Estimates for ideal, clean interfaces

We ran ML-predicted r²SCAN+rVV10 on the platinum diphosphide (100)/barium germanate (001) interface and found that its work of separation is 0.95 J/m².

When the Ta5B6(010)/manganese sulfide (100) interface is calculated with ML-predicted r²SCAN+rVV10 (remark: this method failed a lab check: work of separation), the work of separation is 1.66 J/m².

We ran ML-predicted r²SCAN+rVV10 on the copper diselenide (101)/rhodium(III) sulfide (100) interface (remark: this method failed a lab check: work of separation) and found that its work of separation is 1.31 J/m².

When the Sr2Ru3O10(100)/platinum manganese (101) interface is calculated with ML-predicted r²SCAN+rVV10, the work of separation is 2.2 J/m².

When the technetium(10-11)/hafnium digermanide (021) interface is calculated with ML-predicted r²SCAN+rVV10, the work of separation is 3.81 J/m².

We ran ML-predicted r²SCAN+rVV10 on the copper aluminum ditelluride (103)/BaMg2Sb2(10-11) interface and found that its work of separation is 0.49 J/m².

When tantalum(110) deposited on tantalum nitride (11−20) (ε-TaN structure) is calculated with ML-predicted r²SCAN+rVV10 (remark: this method has passed no lab check, and failed one on pairs that react), the work of separation is 4.21 J/m².

We ran ML-predicted r²SCAN+rVV10 on the yttrium antimonide (100)/potassium bismuthide (0001) interface (remark: this method failed a lab check: work of separation) and found that its work of separation is 0.34 J/m².

We ran ML-predicted r²SCAN+rVV10 on Fm-3m LaSb(100) on P4/mbm Hf3Si2(100) and found that its work of separation is 1.77 J/m².

We ran ML-predicted r²SCAN+rVV10 on palladium(001) deposited on ruthenium diboride (210) (ruthenium diboride structure) (remark: this method has passed no lab check, and failed one on pairs that react) and found that its work of separation is 4.01 J/m².

When the ErMg(100)/niobium diantimonide (20-1) interface is calculated with ML-predicted r²SCAN+rVV10, the work of separation is 2.65 J/m².

When Fm-3m Co(111) on I-42d CuGaTe2(110) is calculated with ML-predicted r²SCAN+rVV10 (remark: this method failed a lab check: work of separation), the work of separation is 1.7 J/m².